| formula | symmetry | theory | result |
|---|---|---|---|
| scandium carbodiimide | C2/m, #12 | ML-hybrid DFT (HSE06) | below-gap reflectance 0.139 |
| WBeCa2O6 | I4/m, #87 | ML-DFT (r2SCAN) | electron polaron effective mass 3.55 mₑ |